Estimated by a model fitted to DFT

surrogate DFT-HSE06 run on hexagonal lanthanum sesquioxide, (Se_O–F_O) defect complex finished: complex binding energy for neutral pair from neutral constituents (energy released on pairing) = 0.3 eV
surrogate DFT-HSE06 run on InGaZnO4 (indium gallium zinc oxide) in No. 10, (V_Ga–Ge_Zn) defect complex, alloy with ordered site occupancy finished: complex binding energy for neutral pair from neutral constituents (energy released on pairing) = 4.42 eV
estimated DFT-HSE06 run on hexagonal germanium(IV) oxide, (Fe_i–N_O) defect complex finished: complex binding energy for neutral pair from neutral constituents (energy released on pairing) = 1.89 eV
surrogate DFT-HSE06 run on alpha-quartz SiO2 in P3221, As on Si's site next to interstitial C finished: complex binding energy for Fermi level in the middle of the gap (energy released on pairing) = 1.96 eV
ML-DFT-HSE06 run on Si (elemental silicon), (Cl_i–Zn_Si) defect complex finished: complex binding energy for Fermi level at the conduction band minimum (energy released on pairing) = 1.44 eV
surrogate DFT-HSE06 run on 2H-tungsten(IV) selenide, (Ti_W–Ca_W) defect complex finished: complex binding energy for Ca_W²⁻ + Ti_W⁻ -> (Ca_W–Ti_W)³⁻ (energy released on pairing) = -0.43 eV
ML-estimated DFT-HSE06 run on 2H-tungsten(IV) sulfide in No. 194, (Be_i–Sn_W) defect complex finished: complex binding energy for Fermi level at the conduction band minimum (energy released on pairing) = 1.08 eV
ML-predicted DFT-HSE06 run on beta-trisilicon tetranitride, (Na_i–C_i) defect complex finished: complex binding energy for C_i⁰ + Na_i⁺ -> (C_i–Na_i)⁺ (energy released on pairing) = 0.65 eV
ML-DFT-HSE06 run on wurtzite ZnO in P63mc, interstitial Li next to interstitial Mn finished: complex binding energy for neutral pair from neutral constituents (energy released on pairing) = 0.27 eV
ML-DFT-HSE06 run on GaP (gallium monophosphide), (Sc_Ga–O_P) defect complex finished: complex binding energy for neutral pair from neutral constituents (energy released on pairing) = 0.8 eV
ML-DFT-HSE06 run on ordered Hf0.5Zr0.5O2 in No. 7, (Fe_i–P_O) defect complex, alloy with ordered site occupancy finished: complex binding energy for P_O⁻ + Fe_i⁺ -> (P_O–Fe_i)⁰ (energy released on pairing) = 0.75 eV
ML-DFT-HSE06 run on GaAs (gallium monoarsenide), (Ni_i–F_i) defect complex finished: complex binding energy for neutral pair from neutral constituents (energy released on pairing) = 0.72 eV
surrogate DFT-HSE06 run on AlN (aluminium nitride), (Sb_Al–Li_Al) defect complex finished: complex binding energy for neutral pair from neutral constituents (energy released on pairing) = 6.58 eV
ML-estimated DFT-HSE06 run on monoclinic HfO2 in P21/c, In on Hf's site next to interstitial O finished: complex binding energy for In_Hf⁻ + O_i²⁺ -> (In_Hf–O_i)⁺ (energy released on pairing) = 0.93 eV
ML-predicted DFT-HSE06 run on β-Ga2O3 in C2/m, Zr on Ga's site next to interstitial Mn finished: complex binding energy for neutral pair from neutral constituents (energy released on pairing) = 0.04 eV
estimated DFT-HSE06 run on zircon-type hafnium(IV) silicate, (V_Si–Ga_O) defect complex finished: complex binding energy for Ga_O²⁺ + V_Si⁻ -> (Ga_O–V_Si)⁺ (energy released on pairing) = 9.05 eV